Output of a DFT surrogate for materials that may not exist (not simulated directly):

tetragonal Ca1 Ga2 Te4 (I-4, #82), calculated at 300 K by ML-r2SCAN+rVV10 => heat-capacity-weighted anharmonic phonon linewidth as a percentage of frequency 3.39
monoclinic B26 Ir1 N27 (Cm, #8), calculated at 300 K by ML-DFT-r2SCAN => heat-capacity-weighted anharmonic phonon linewidth as a percentage of frequency 0.49
triclinic lithium ditungstate (P-1, #2), calculated at 300 K by ML-DFT-r2SCAN => heat-capacity-weighted anharmonic phonon linewidth as a percentage of frequency 2.42
triclinic Ag1 Ga1 Mg2 Te4 (P-1, #2), calculated at 300 K by ML-r2SCAN+rVV10 => heat-capacity-weighted anharmonic phonon linewidth as a percentage of frequency 2.47
CaSnSeO6 (P321), at 300 K by ML-DFT-r2SCAN => heat-capacity-weighted anharmonic phonon linewidth as a percentage of frequency 1.27
trigonal La1 O6 Ta1 Ti1 (P-31c, #163), calculated at 300 K by ML-DFT-r2SCAN => heat-capacity-weighted anharmonic phonon linewidth as a percentage of frequency 3.68
trigonal O6 Ra1 Ru2 (P-31m, #162), calculated at 300 K by ML-DFT-r2SCAN => heat-capacity-weighted anharmonic phonon linewidth as a percentage of frequency 1.20
tetragonal In2 Se5 (I4/m, #87), calculated at 300 K by ML-r2SCAN+rVV10 => heat-capacity-weighted anharmonic phonon linewidth as a percentage of frequency 2.43